ML estimates for possibly hypothetical materials (not simulated directly):

Calculations on non-crystalline strontium silicon boron oxynitride (Sr₀.₄₅Si₀.₃₆B₀.₁₉O₀.₂₅₃N₀.₈₀₁) with ML-r2SCAN with HSE06's shift (remark: a learned potential made the glass; this method failed a lab check) yield a predicted Eg (Tauc) of 3.69 eV.